ML estimates for materials that may not exist:

| compound | space group | theory | estimated electronic band gap [eV] |
|---|---|---|---|
| Tl2US3 | C2/m | ML-HSE06 | 2.1 |
| AlFeS3 | P312, #149 | ML-GW (G0W0@r2SCAN) | 1.0 |
| ZnBiTiO3F3 | P-1, #2 | ML-G0W0 with spin-orbit coupling | 5.1 |
| Ba2Mo2Cl11 | P3_2, #145 | ML-HSE06 | 1.0 |
| YAgZnTeO6 | P2_1, #4 | ML-HSE06 | 3.0 |
| EuMgRuH6 | F-43m, #216 | ML-HSE06 | 1.7 |
| CH2HgN5 | P2_1/c, #14 | ML-GW (G0W0@r2SCAN) | 5.1 |
| Ta2PdS7 | C2/m, #12 | ML-HSE06 | 0.0 |
| Bi4HfS5 | C2/m, #12 | ML-HSE06 | 0.0 |
| (NO)(SeO3F) | R3m, #160 | ML-HSE06 | 3.7 |
| ordered Li3Ta0.5Nb0.5Te4 | P-4m2, #115 | ML-HSE06 | 2.0 |
| BeSnS | P2_1/m, #11 | ML-HSE06 | 0.0 |
| K2MgBr4 | I4/mmm, #139 | ML-DD-r2SCANH with spin-orbit coupling | 6.9 |
| LaAlTeO6 | P-31c | ML-HSE06 | 5.6 |
| Na2CoU2(C2O4)6·4H2O | P-1, #2 | ML-HSE06 | 3.4 |
| C11H10N2O | Cc, #9 | ML-HSE06 | 3.7 |
| Ra3Al3N5 | P-1 | ML-HSE06 | 2.4 |
| GeF4 | C2/c | ML-HSE06 | 7.6 |
| Ti3TeCl7 | P3m1, #156 | ML-HSE06 | 2.0 |
| ordered K0.5Rb1.5RuSeO3 | P1, #1 | ML-HSE06 | 2.4 |
| YbBr2 | Pnnm, #58 | ML-HSE06 | 3.2 |
| Sr3Ca3Lu2ScSb3O18 | R-3m, #166 | ML-HSE06 | 4.7 |
| Y5O4(PtO3)2Br3 | C2/m, #12 | ML-HSE06 | 3.4 |
| CeCu2Si2 | F-43m | ML-HSE06 | 0.0 |
| LaScIn3AgP2Se12 | P-31c, #163 | ML-HSE06 | 2.0 |
| UPTe | P4/nmm, #129 | ML-HSE06 | 0.0 |
| Sr2AlIn3Ge2O12 | C2/c | ML-DD-RSH-CAM with spin-orbit coupling | 5.6 |
| ordered Ba0.5Sr1.5LuF7 | I4/mmm, #139 | ML-HSE06 | 8.9 |
| LaMg2Ga3GeO10 | Cmcm, #63 | ML-HSE06 | 4.8 |
| FrAsSe2 | R-3m, #166 | ML-HSE06 | 1.4 |
| HgBe2Se3 | Cc, #9 | ML-GW (G0W0@r2SCAN) | 2.9 |
| Au3Sn2In3Sb6 | P-1, #2 | ML-HSEsol | 0.0 |